Properties predicted by machine learning for materials that may not exist (not first-principles results):

calcium dysprosium nickel phosphide (CaDyNi4P4) [No. 123] by ML-r2SCAN => cohesive energy per atom 4.87 eV per atom
C3H15Cl3MnAgO3P [No. 4] by ML-r2SCAN+rVV10 shifted to the HSE06 gap => direct contribution to the absorption coefficient at 589 nm 0.0 per μm